Estimates for ideal, clean interfaces

Q: What does ML-r²SCAN+rVV10 give for P-31m Ta2N(11-2-1) on P42/mnm TiO2(101) (remark: this method failed a lab check: work of separation)?
A: The work of interfacial separation is 2.85 J/m^2.

Q: What does ML-r²SCAN+rVV10 give for MoSi₂ (001) on Sc₂C (011̄1)?
A: The work of interfacial separation is 3.78 J/m^2.

Q: What does ML-r²SCAN+rVV10 give for Fm-3m Co(111) on P63/mmc Ti3AlC2(0001)?
A: The work of interfacial separation is 4.85 J/m^2.

Task: estimate the ML-r²SCAN+rVV10 result for Sc₃InN (110) on TaRuSb (100) (remark: this method failed a lab check: work of separation).
Answer: work of interfacial separation 2.18 J/m^2

Q: What does ML-r²SCAN+rVV10 give for MgBe₂N₂ (101̄1) on NiO (100)?
A: The work of interfacial separation is 1.85 J/m^2.

Q: What does ML-r²SCAN+rVV10 give for ZrB₁₂ (100) on Hf₅Te₄ (100)?
A: The work of interfacial separation is 1.39 J/m^2.

Q: What does ML-r²SCAN+rVV10 give for TaSi₂ (101̄1) on TiGa₃ (101)?
A: The work of interfacial separation is 2.98 J/m^2.

Task: estimate the ML-r²SCAN+rVV10 result for Pd (111)/V-terminated V₃Si (001) (A15 type) (remark: this method has passed no lab check, and failed one on pairs that react).
Answer: work of separation (WoS) 4.4 J/m^2

Q: What does ML-r²SCAN+rVV10 give for Pt (100) on YB₆ (111)?
A: The work of interfacial separation is 3.76 J/m^2.

Q: What does ML-r²SCAN+rVV10 give for Ta₂N (112̄1̄) on ScRh₃ (111)?
A: The work of interfacial separation is 4.37 J/m^2.

Q: What does ML-r²SCAN+rVV10 give for P6/mmm SrPd5(10-10) on R-3m Sb(0001)?
A: The work of interfacial separation is 2.36 J/m^2.

Q: What does ML-r²SCAN+rVV10 give for P4mm BaTiO3(110) on Cc Ga2Se3(010)?
A: The work of interfacial separation is 1.11 J/m^2.